Approximate values from a learned model:

ML-r2SCAN+rVV10 run on SbB3Se6 (P21/m, no. 11) finished: estimated dE_g/d ln V = 0.85 eV